## ScKO2 (#122)
ML-DFT-r2SCAN results
CBM effective mass: 0.6 m0